Surrogate-model predictions

Q: What does surrogate DFT-HSE06 give for selenium hopping between interstitial positions in orthorhombic yttrium fluoride (charge state 0)?
A: The migration barrier is 0.59 eV.